Compound & Symmetry & Method & ΔE to next VB (same spin) [eV] \\
\hline
Li$_2$GdClO$_6$ & #148 & ML-r2SCAN & 0.005 \\
KMnRhCl$_6$ & #149 & ML-r2SCAN+U+rVV10 & 0.006 \\